formula, space group, method, remark, result
In0.6875Al0.3125As/ZnSe0.75Te0.25 on MgS0.1875Se0.8125(001), -, ML-HSE06+SOC, this method failed a lab check, valence band offset E_v(first layer) − E_v(second layer) 0.42 eV
Zn2Rh, Cmmm, "ML-r2SCAN, quasi-harmonic to first order", -, α_V/3 at 300 K (r2SCAN) 12.9 ppm/K